Machine-learned estimates follow: all values approximate what the named method would give, and none is a calculation or measurement. Some random noise has been added.

We consider the interface between RuAl(110) and LaAlO3(10-14) containing 2.5e14 hydrogen atoms per square centimetre (remark: this method failed a lab check: a work of adhesion's change between two substrates), for which the ML-r2SCAN+rVV10 relaxed work of separation is 1.8 J m⁻².
The stepwise interstitial binding energy that ML-HSE06 assigns to the Ta_i defect bound to the dopant-decorated vacancy Zn4V in diamond cubic Si (Fd-3m) (remark: all defects neutral) is about 1.7 eV.
The predicted interfacial work of separation for an interface holding boron at 1/2 monolayer coverage between Cr(110) and N-terminated ε-TaN-type TaN(11-21) (remark: this method has passed no lab check, and failed one on pairs that react), using ML-r2SCAN+rVV10, is about 2.9 J m⁻².
Going by ML-HSE06, the E$_b$ for neutral defects (positive means attraction) for the tantalum–antimony complex (Ta$_{\mathrm{i}}$–Sb$_{\mathrm{Zr}}$) in zircon-type ZrSiO$_4$ should be 2.6 eV.
With exchange and correlation described by ML-HSE06, the pair binding energy (positive = bound) for neutral defects for the (Ti(Si) + Zr(i)) complex in silicon is about 1.6 eV.
We consider the Fe(110)-on-O-terminated PdCoO2(0001) interface carrying 1.0e15 hydrogen atoms per square centimetre (remark: this method has passed no lab check, and failed one on pairs that react), for which the ML-r2SCAN+rVV10 separation energy per unit area (after relaxation, impurity kept on the side that minimizes the energy) is 2.9 J m⁻².
The ML-HSE06 value of the binding energy E$_b$ (isolated defects minus complex) for neutral defects for the Al$_\text{i}$-Cd$_\text{Ge}$ complex in zinc-blende SiGe (ordered alloy structure) is 1.7 eV.
The value we adopt for the ML-r2SCAN+rVV10 relaxed adhesion energy (work per area to split the interface, minimized over which surface keeps the impurity) of the Co(0001)/Pt-terminated PtCoO2(0001) stack with an amount of chlorine equivalent to 0.56 ML between the layers (remark: this method has passed no lab check, and failed one on pairs that react) is 1.8 J m⁻².
The ML-HSE06 number for the sequential binding energy (energy with which the preformed neutral cluster holds one further neutral interstitial) of Si (silicon) containing an extra zirconium atom between lattice sites attached to the vacancy-centred N2V cluster is about 3.5 eV.
Applied to beryllium occupying one Si site at the boundary between SiGe(110) and a film of Al (remark: an idealized interface), ML-r2SCAN gives the best-site segregation energy (interface minus semiconductor interior) as -0.8 eV.
For the interstitial detachment energy (cost of moving the added interstitial far from the cluster, all species neutral) for a single As3V defect in diamond-cubic germanium with an interstitial hydrogen atom attached, the ML-HSE06 value is about 2.4 eV.
For a pair made of a strontium vacancy and a vanadium interstitial defect in tetragonal SrTiO3 (I4/mcm, #140), we find the ML-HSE06 binding energy (> 0 is attractive) for neutral pair from neutral constituents to be 6.3 eV.
